Machine-learning estimates, not calculations

Q: What does estimated r²SCAN+rVV10 give for the rhombohedral RbIO3 (11-20)/cubic SrS (100) interface?
A: The interfacial work of separation is 0.51 J/m².

Q: What does estimated r²SCAN+rVV10 give for the hexagonal HfB2 (10-11)/rhombohedral PdCoO2 (01-12) interface?
A: The interfacial work of separation is 2.81 J/m².

Task: estimate the estimated r²SCAN+rVV10 result for the fcc Cu (100)/kagome CoSn (20-21) interface.
Answer: interfacial work of separation 2.77 J/m²

Q: What does estimated r²SCAN+rVV10 give for an Al3Sc (111) coating on TiC (001) (remark: this method has passed no lab check, and failed one on pairs that react)?
A: The interfacial work of separation is 2.26 J/m².

Task: estimate the estimated r²SCAN+rVV10 result for P4/mmm BaNb4O6(001) on R-3m Pt2Te3(0001).
Answer: interfacial work of separation 0.72 J/m²

Task: estimate the estimated r²SCAN+rVV10 result for the tetragonal Si3Ge (110) [diamond structure (100)]/tetragonal AlGaAs2 (001) [zincblende (100)] interface.
Answer: interfacial work of separation 2.9 J/m²

Task: estimate the estimated r²SCAN+rVV10 result for the orthorhombic BaPdS2 (010)/hexagonal YCuO2 (10-10) interface.
Answer: interfacial work of separation 0.75 J/m²

Q: What does estimated r²SCAN+rVV10 give for the cubic LaRu2 (100)/SnSe (010) [Cmcm] interface (remark: this method failed a lab check: work of separation)?
A: The interfacial work of separation is 1.72 J/m².

Task: estimate the estimated r²SCAN+rVV10 result for the rhombohedral BaSnF6 (11-20)/rhombohedral Sb2Te3 (0001) interface.
Answer: interfacial work of separation 0.24 J/m²

Task: estimate the estimated r²SCAN+rVV10 result for the cubic YPd3 (100)/fcc Ni (100) interface.
Answer: interfacial work of separation 3.6 J/m²

Task: estimate the estimated r²SCAN+rVV10 result for I4/mmm Gd2BiO2(001) on Ibam SiS2(110) (remark: this method failed a lab check: work of separation).
Answer: interfacial work of separation 1.19 J/m²

Q: What does estimated r²SCAN+rVV10 give for Cu3Au(111) on TiO2(101) (anatase structure) (remark: this method failed a lab check: a work of adhesion's change between two substrates)?
A: The interfacial work of separation is 0.72 J/m².

Task: estimate the estimated r²SCAN+rVV10 result for a Ba (110) coating on Mo2C (101) (remark: this method has passed no lab check, and failed one on pairs that react).
Answer: interfacial work of separation 2.14 J/m²

Task: estimate the estimated r²SCAN+rVV10 result for the monoclinic SrGa4O7 (001)/cubic Ca3SnO (110) interface.
Answer: interfacial work of separation 2.01 J/m²

Task: estimate the estimated r²SCAN+rVV10 result for the orthorhombic BaMgF4 (010)/hexagonal LaSeF (10-12) interface.
Answer: interfacial work of separation 1.1 J/m²

Task: estimate the estimated r²SCAN+rVV10 result for Cmcm ScSi(010) on F-43m CdS(110) (remark: this method failed a lab check: work of separation).
Answer: interfacial work of separation 1.34 J/m²

Task: estimate the estimated r²SCAN+rVV10 result for C2/m Nb6C5(11-1) on Fd-3m YPt2(111).
Answer: interfacial work of separation 3.44 J/m²

Q: What does estimated r²SCAN+rVV10 give for the 1T-PdTe2 (0001)/trigonal La2O3 (01-11) interface (remark: this method failed a lab check: work of separation)?
A: The interfacial work of separation is 0.53 J/m².

Q: What does estimated r²SCAN+rVV10 give for the β-TeO3 (01-12)/tetragonal ZrO2 (001) interface?
A: The interfacial work of separation is 2.29 J/m².

Q: What does estimated r²SCAN+rVV10 give for the fcc Rh (110)/orthorhombic LiB3O5 (100) interface (remark: this method failed a lab check: work of separation)?
A: The interfacial work of separation is 0.89 J/m².

Q: What does estimated r²SCAN+rVV10 give for the tetragonal MnGa (001)/cubic GeTe (100) interface (remark: this method failed a lab check: work of separation)?
A: The interfacial work of separation is 2.17 J/m².

Q: What does estimated r²SCAN+rVV10 give for P-3m1 La2O3(0001) on Fm-3m BaF2(111)?
A: The interfacial work of separation is 0.51 J/m².

Q: What does estimated r²SCAN+rVV10 give for the L12 HfIr3 (110)/monoclinic Sr2Ru3O10 (10-1) interface?
A: The interfacial work of separation is 4.29 J/m².

Q: What does estimated r²SCAN+rVV10 give for F-43m BeSe(111)A on Fm-3m ZrO2(111)?
A: The interfacial work of separation is 1.7 J/m².

Task: estimate the estimated r²SCAN+rVV10 result for the tetragonal Ta2B (101)/cubic Co2MnSi (110) interface.
Answer: interfacial work of separation 4.41 J/m²

Task: estimate the estimated r²SCAN+rVV10 result for the orthorhombic Cu3Ge (001)/hexagonal LaCu2 (10-11) interface.
Answer: interfacial work of separation 2.4 J/m²

Q: What does estimated r²SCAN+rVV10 give for the hexagonal PdTe (10-10)/bcc Ta (100) interface?
A: The interfacial work of separation is 3.48 J/m².

Task: estimate the estimated r²SCAN+rVV10 result for P6/mmm TiB2(0001) on I41/amd NbBO4(100) (remark: this method failed a lab check: work of separation).
Answer: interfacial work of separation 3.75 J/m²

Task: estimate the estimated r²SCAN+rVV10 result for the cubic MgAl2O4 (100)/cubic Rb2O (111) interface.
Answer: interfacial work of separation 0.86 J/m²

Task: estimate the estimated r²SCAN+rVV10 result for the fcc Au (111)/orthorhombic LaOS (110) interface (remark: this method failed a lab check: work of separation).
Answer: interfacial work of separation 0.82 J/m²

Task: estimate the estimated r²SCAN+rVV10 result for the β-Ta2N (11-2-1)/hexagonal BaAg5 (10-10) interface.
Answer: interfacial work of separation 2.28 J/m²

Q: What does estimated r²SCAN+rVV10 give for Be(0001) on PtCoO2(01−12) (delafossite structure) (remark: this method has passed no lab check, and failed one on pairs that react)?
A: The interfacial work of separation is 3.04 J/m².